Rough figures, taken from calculations and perturbed at random.

Estimated metastable transition level below conduction band (+3/+2) for a H–Cl defect pair (H_{i}–Cl_{O}) in monoclinic ZrO2 (P21/c) (approximate hybrid DFT (HSE06)): about 4.88 eV.
The entry for an O–Si defect pair (O_{i}–Si_{Hf}) in polar orthorhombic HfO2 (Pca21) records the approximate hybrid DFT (HSE06) transition level below conduction band (0/-2) as 3.73 eV.
Property: binding energy (positive if they attract) (between neutral defects); system: an O–Al defect pair (O_{i}–Al_{Si}) in Si-I; approximate hybrid DFT (HSE06) value: about 0.14 eV.
If you need the top of the highest hop in which the guest moves for diffusion of Ni-site Pt via Ni vacancies in orthorhombic NiSi (Pnma), approximate DFT (r2SCAN) gives 3.20 eV.
System: the Y0.5Bi0.5LuO3/SrZrO3 heterojunction on a (001) Y0.5Bi0.5LuO3 substrate; functional: approximate dielectric-dependent hybrid with spin–orbit coupling; hole barrier from the first layer into the second: about 1.14 eV.
With approximate r2SCAN+rVV10 with HSE06 band edges, the valence offset (film less substrate) for the hexagonal WS2(0001)/tetragonal PrOI(001) heterojunction (remark: 4f levels left out) is about 1.57 eV.
Going by approximate hybrid DFT (HSE06), the binding energy (positive if they attract) (Fermi level at the conduction band's bottom) for C on O's site next to Ta on Zr's site in monoclinic ZrO2 (P21/c) should be about 0.47 eV.
Next is N on O's site next to N on O's site in θ-Al2O3 (C2/m), where approximate PBE0 puts the transition level above valence band (+2/0) at 2.02 eV.
